# Approximate values from a learned model

## crystalline NbZrN2–a-Al2O3 interface, interfacial oxygen 7 nm⁻²
ML-r2SCAN results
remark: a learned potential made the glass
work per unit area to separate the interface without relaxation: 3.96 J/m2

## Ta3La–a-Al2O3 interface
ML-r2SCAN results
remark: a learned potential made the glass
work per unit area to separate the interface without relaxation: 2.34 J/m2

## crystalline MnWC2 on amorphous ZrO2 with 2 O/nm² between them
ML-r2SCAN results
remark: a learned potential made the glass
work per unit area to separate the interface without relaxation: 2.66 J/m2

## crystalline HfZrN2 on amorphous HfSiO4 with 2 O/nm² between them
ML-r2SCAN results
remark: a learned potential made the glass
work per unit area to separate the interface without relaxation: 2.80 J/m2

## crystalline Zr3WN4–a-Al2O3 interface, interfacial oxygen 4.5 nm⁻²
ML-r2SCAN results
remark: a learned potential made the glass
work per unit area to separate the interface without relaxation: 4.43 J/m2

## crystalline PtW–a-Al2O3 interface, interfacial oxygen 7 nm⁻²
ML-r2SCAN results
remark: a learned potential made the glass
work per unit area to separate the interface without relaxation: 1.77 J/m2

## Pt3W–a-HfO2 interface, interfacial oxygen 7 nm⁻²
ML-r2SCAN results
remark: a learned potential made the glass
work per unit area to separate the interface without relaxation: 2.63 J/m2

## crystalline Nb3Au–a-Al2O3 interface, interfacial oxygen 7 nm⁻²
ML-r2SCAN results
remark: a learned potential made the glass
work per unit area to separate the interface without relaxation: 2.02 J/m2

## crystalline Cd3WC4–a-HfO2 interface
ML-r2SCAN results
remark: a learned potential made the glass
work per unit area to separate the interface without relaxation: 1.28 J/m2

## BaNi–a-Al2O3 interface
ML-r2SCAN results
remark: a learned potential made the glass
work per unit area to separate the interface without relaxation: 1.88 J/m2

## crystalline Hf3Zr–a-Al2O3 interface
ML-r2SCAN results
remark: a learned potential made the glass
work per unit area to separate the interface without relaxation: 4.04 J/m2

## Ta3Sc on amorphous Al2O3
ML-r2SCAN results
remark: a learned potential made the glass
work per unit area to separate the interface without relaxation: 3.73 J/m2

## VY–a-SiO2 interface
ML-r2SCAN results
remark: a learned potential made the glass
work per unit area to separate the interface without relaxation: 3.04 J/m2

## crystalline ScTiN2–a-ZrO2 interface, interfacial oxygen 4.5 nm⁻²
ML-r2SCAN results
remark: a learned potential made the glass
work per unit area to separate the interface without relaxation: 5.08 J/m2

## PtY–a-Al2O3 interface, interfacial oxygen 7 nm⁻²
ML-r2SCAN results
remark: a learned potential made the glass
work per unit area to separate the interface without relaxation: 3.03 J/m2

## Re3Ti–a-HfO2 interface
ML-r2SCAN results
remark: a learned potential made the glass
work per unit area to separate the interface without relaxation: 3.39 J/m2

## crystalline Pd3Zr–a-HfSiO4 interface
ML-r2SCAN results
remark: a learned potential made the glass
work per unit area to separate the interface without relaxation: 1.96 J/m2

## crystalline TaC–a-HfSiO4 interface
ML-r2SCAN results
remark: a learned potential made the glass
work per unit area to separate the interface without relaxation: 1.28 J/m2

## ReY–a-ZrO2 interface, interfacial oxygen 4.5 nm⁻²
ML-r2SCAN results
remark: a learned potential made the glass
work per unit area to separate the interface without relaxation: 3.97 J/m2

## V3Bi–a-ZrO2 interface, interfacial oxygen 4.5 nm⁻²
ML-r2SCAN results
remark: a learned potential made the glass
work per unit area to separate the interface without relaxation: 2.35 J/m2

## Y3Cd on amorphous Al2O3 with 2 O/nm² between them
ML-r2SCAN results
remark: a learned potential made the glass
work per unit area to separate the interface without relaxation: 3.66 J/m2

## CoMg on amorphous ZrO2 with 2 O/nm² between them
ML-r2SCAN results
remark: a learned potential made the glass
work per unit area to separate the interface without relaxation: 2.92 J/m2

## Os3Cu–a-SiO2 interface
ML-r2SCAN results
remark: a learned potential made the glass
work per unit area to separate the interface without relaxation: 0.75 J/m2

## La3Ti–a-Al2O3 interface, interfacial oxygen 4.5 nm⁻²
ML-r2SCAN results
remark: a learned potential made the glass
work per unit area to separate the interface without relaxation: 3.09 J/m2

## crystalline CaW on amorphous HfSiO4
ML-r2SCAN results
remark: a learned potential made the glass
work per unit area to separate the interface without relaxation: 2.88 J/m2

## crystalline AlV–a-HfSiO4 interface, interfacial oxygen 7 nm⁻²
ML-r2SCAN results
remark: a learned potential made the glass
work per unit area to separate the interface without relaxation: 1.43 J/m2

## MgIr–a-Al2O3 interface
ML-r2SCAN results
remark: a learned potential made the glass
work per unit area to separate the interface without relaxation: 2.06 J/m2

## crystalline MoZrC2–a-Al2O3 interface
ML-r2SCAN results
remark: a learned potential made the glass
work per unit area to separate the interface without relaxation: 1.31 J/m2

## Rh3Fe–a-HfSiO4 interface
ML-r2SCAN results
remark: a learned potential made the glass
work per unit area to separate the interface without relaxation: 0.99 J/m2

## MgSi–a-Al2O3 interface, interfacial oxygen 4.5 nm⁻²
ML-r2SCAN results
remark: a learned potential made the glass
work per unit area to separate the interface without relaxation: 2.78 J/m2

## Sc3Ag on amorphous ZrO2
ML-r2SCAN results
remark: a learned potential made the glass
work per unit area to separate the interface without relaxation: 4.62 J/m2

## MoSi3–a-Al2O3 interface, interfacial oxygen 7 nm⁻²
ML-r2SCAN results
remark: a learned potential made the glass
work per unit area to separate the interface without relaxation: 2.05 J/m2